Estimated by a model fitted to DFT

According to ML-estimated HSE06, a nearest-neighbor pair of S in place of one O atom and substitutional Ca on the Ga sublattice in crystalline InGaZnO4, with Ga and Zn ordered in rows has a E_B (neutral) of 0.92 eV.